crystal  space group  method  electronic dielectric constant
Sr₂SiTe₂S₂  Fm3̄m  ML-DFT-HSE06  5.9
GaZnPS  Pbcn  ML-r2SCAN+rVV10 and PBEsol+U  7.9